{"formula": "amorphous SiO2/HfO2 interface modified by an oxide layer of 50 at.% Li and 50 at.% Th on a cation basis", "xc": "ML-DFT-r2SCAN", "remark": "a learned potential made the glass; this method failed a lab check; the HfO2 is largely crystalline", "threshold shift [V]": -0.705}
{"formula": "CsTa2O5F", "sg": "P41212", "xc": "ML-DFT-r2SCAN", "bulk modulus [GPa]": 135}
{"formula": "Nb8Ga7InCa16O48", "sg": "Fm-3m", "xc": "ML-DFT-r2SCAN", "estimated band gap [eV]": 3.87}
{"formula": "Sn2Sb2O5", "sg": "C2221", "xc": "ML-r2SCAN+rVV10, from the Fermi surface", "mean plasma frequency [eV]": 2.81}
{"formula": "Pd-doped Al at 400 K", "xc": "ML-DFT-r2SCAN", "free energy of segregation to grain boundaries [eV]": -0.40}
{"formula": "Eu51Zr28Ca11Si10 amorphous alloy", "xc": "ML-DFT-r2SCAN", "remark": "a learned potential made the glass; the modulus is about 15% above a fully relaxed glass's", "Young's modulus [GPa]": 32.0}
{"formula": "V4Cu3Ag9O16(1 -3 4) slab", "sg": "P1", "case": "from the bulk band edges", "xc": "ML-DFT-HSE06", "ionization potential [eV]": 6.19}
{"formula": "Sn4Nb5Sc(0 1 0) slab", "sg": "Amm2", "xc": "ML-DFT-r2SCAN", "surface energy [J/m²]": 1.49}